Estimates from a network trained on simulations for known or invented materials (not first-principles results).

At the ML-r2SCAN with HSE06 band edges level, Mg on Y's site in Y2ZnS4 [Pnma] (remark: further charges may be stable) shows a (0/-1) defect level above the top of the valence band of 0.46 eV.